Compound & Theory & Remark & Electron barrier [eV] \\
\hline
TaAs(001) (I4$_{1}$md)/InF$_{3}$(01-12) (R-3c) Schottky contact, fit 3 & ML-r2SCAN+rVV10 with HSE06 band edges & this method failed a lab check & 0.3 \\